Task: estimate the ML-r²SCAN result for a stack with a mixed oxide of technetium (75%) and yttrium (25%) between amorphous SiO₂ and amorphous HfO₂ (remark: a learned potential made the glass; this method failed a lab check; the HfO2 is largely crystalline).
Answer: Vt shift -0.247 V

Q: What does ML-r2SCAN+rVV10 with HSE06 band edges give for the ZnF₂(100)/Co(0001) interface?
A: The n-type SBH is 1.90 eV.

Q: What does ML-r²SCAN give for a (331)-oriented cubic GaNbV₂ surface [Fm-3m, no. 225]?
A: The vacuum work function is 4.15 eV.

Task: estimate the ML-r2SCAN+rVV10 result for glassy 46MgO·43HfO₂·11ZnO (remark: a learned potential made the glass).
Answer: modulus of elasticity in tension 135 GPa

Task: estimate the ML-r2SCAN+rVV10 with HSE06 band edges result for ML WSi₂N₄ on a CoSi₂(110) electrode (remark: this method failed a lab check).
Answer: n-type SBH 1.78 eV

Task: estimate the ML-r2SCAN+rVV10 with HSE06 band edges result for Cu3Au(111) on Ga2O3(01−12) (corundum structure).
Answer: n-type SBH 1.47 eV

Task: estimate the ML-r²SCAN result for hexagonal GdY₆LuGa₂O₁₅ [P6₃/mmc, no. 194].
Answer: mh 2.74 m0

Q: What does ML-r²SCAN give for triclinic Ni₃Sn₃₂RuPt₈ [P-1, no. 2]?
A: The free-carrier plasma frequency is 3.09 eV.

Q: What does ML-r2SCAN, quasi-harmonic to first order give for Ti3Sn2C2 [R-3m]?
A: The direction-averaged linear expansion coefficient αL(300 K) computed with the r2SCAN functional is 9.5 10⁻⁶/K.

Q: What does ML-r2SCAN+U+rVV10 give for rhombohedral Cr₃Co₂Bi₅O₁₅ [R-3m, no. 166] (remark: without LO-TO splitting)?
A: The highest-frequency Γ mode without LO–TO splitting is 708 cm⁻¹.

Task: estimate the ML model of a dielectric-dependent hybrid+SOC result for a Sr₀.₅Ba₀.₅TiO₃/PbTi₀.₅Sn₀.₅O₃ heterostructure grown on NdGaO₃(001) (remark: this method failed a lab check).
Answer: valence band discontinuity ΔEv (positive if higher in Ba₀.₅Sr₀.₅TiO₃) -0.68 eV

Task: estimate the ML-r2SCAN+rVV10 result for monoclinic Li₃TaO₄(001)/tetragonal Cu₂CdSiTe₄(001) (remark: this method failed a lab check).
Answer: work of interfacial separation 0.50 J m⁻²

Task: estimate the ML-r2SCAN+rVV10 with HSE06 band edges result for Ni(111) on TeO2(101) (paratellurite structure).
Answer: n-type SBH 1.76 eV

Task: estimate the ML-r²SCAN result for monoclinic NaAgZrS₃ [P2₁/m, no. 11].
Answer: clamped-ion dielectric permittivity ε(∞) 6.64

Task: estimate the ML-r²SCAN result for tetragonal La₂IrCdAs₂Au₂ [P-4m2, no. 115].
Answer: compression modulus 94 GPa

Q: What does an ML model of an optimally tuned hybrid with spin-orbit coupling give for Sr12ZrTiTe8Se8 [Fm-3m]?
A: The estimated energy gap is 1.70 eV.